Estimated by a model fitted to DFT

We ran ML-r2SCAN+rVV10 on a P4/mmm CuAu(001)/Fd-3m TiW(100) [bcc (100)] junction and found that its ideal work of separation (W_sep) is 4.2 J/m².

When the Pt3Sn(111)/vanadium nitride (001) (rock salt structure) interface is calculated with ML-r2SCAN+rVV10 (remark: this method has passed no lab check, and failed one on pairs that react), the separation work is 1.7 J/m².

We ran ML-r2SCAN+rVV10 on a Pnnm copper diselenide (010)/Fm-3m lead selenide (100) junction (remark: this method failed a lab check: work of separation) and found that its ideal work of separation (W_sep) is 0.4 J/m².

When an I4/mmm Y2BiO2(101)/Fm-3m lithium chloride (100) junction is calculated with ML-r2SCAN+rVV10 (remark: this method failed a lab check: work of separation), the ideal work of separation (W_sep) is 0.7 J/m².